Formula; Symmetry; Theory; Electronic polarisability [Å³ per formula unit]
BaSi7N10; #1; ML-DFT-HSE06; 26.2